Within ML-HSE, N14H12S6 in C2/c is found to have a predicted E_gap of 3.18 eV.
tetragonal Cd₂SiGeP₄ in I-4 was studied in ML-evGW0, where its predicted E_gap equals 2.23 eV.
monoclinic H₁₂C₇Se₇S₈O₄ in Cc was studied in ML-HSE, where its predicted E_gap equals 2.29 eV.
Within ML-HSE, hexagonal CrSnO₂ (chromium tin oxide) in P6₃/mmc is found to have a predicted E_gap of 0.00 eV.
Cu2CdSiSe2S2 in C2 was studied in ML-HSE, where its predicted E_gap equals 1.90 eV.
Within ML-HSE, rhombohedral In₂LiS₃Br in R-3m is found to have a predicted E_gap of 2.77 eV.
Within ML-HSE06+D3, tetragonal HgAs₄ (mercury arsenide) in P4₁2₁2 is found to have a predicted E_gap of 0.91 eV.
Within ML-HSE, Li6SbTaO8 in P2 is found to have a predicted E_gap of 5.62 eV.
tetragonal RbTlBr₄ (rubidium thallium bromide) in I4₁/a was studied in ML-GW (G0W0@r2SCAN), where its predicted E_gap equals 3.93 eV.
Li2BiScSe4 in Imma was studied in ML-HSE, where its predicted E_gap equals 2.05 eV.
HgVF8 in P2/c was studied in ML-HSE, where its predicted E_gap equals 2.87 eV.
Within ML-DD-RSH-CAM with spin-orbit coupling, tetragonal La₄ThSb₅ (lanthanum thorium antimonide) in I4/m is found to have a predicted E_gap of 0.18 eV.
Rb2Ni3ZrF12 in R-3m was studied in ML-HSE, where its predicted E_gap equals 6.07 eV.
Within ML-HSE, trigonal Na₃CeAs₂ (sodium cerium arsenide) in P-3m1 is found to have a predicted E_gap of 1.44 eV.
cubic Na₃InTe₂ (sodium indium telluride) in Pn-3m was studied in ML-HSE, where its predicted E_gap equals 1.20 eV.
triclinic AgMgP₃O₉ in P-1 was studied in ML-HSE, where its predicted E_gap equals 5.13 eV.